AgGdZnSe₃ is described by an ML-estimated volume per atom V₀ of 24 Å³.